# A fitted model's guesses for possibly hypothetical materials (not first-principles results)

CaBiO(VO4) (space group P-1) was studied in ML-r2SCAN, where its electron effective mass equals 3.6 electron masses. Pr$_{2}$Hf$_{2}$O$_{5}$S$_{2}$ (space group P1) was studied in ML-r2SCAN, where its electron effective mass equals 1.00 electron masses. Within ML-r2SCAN+U, Mn$_{3}$SnO$_{8}$ (space group R$\bar{3}$m) is found to have an electron effective mass of 1.53 electron masses. Within ML-r2SCAN, Rb$_{2}$Pd$_{3}$Se$_{4}$ (space group Fmmm) is found to have an electron effective mass of 0.85 electron masses. Within ML-r2SCAN+U, La$_{2}$CuRuO$_{6}$ (space group P$\bar{1}$) is found to have an electron effective mass of 2.9 electron masses. TiHSeCl (space group P2$_{1}$/c) was studied in ML-r2SCAN+rVV10, where its electron effective mass equals 2.50 electron masses. LiMgPaS4 (space group Imma) was studied in ML-r2SCAN+rVV10, where its electron effective mass equals 7.3 electron masses. Ba$_{4}$MgFe$_{2}$Sb$_{2}$O$_{12}$ (space group Cmmm) was studied in ML-r2SCAN, where its electron effective mass equals 0.44 electron masses.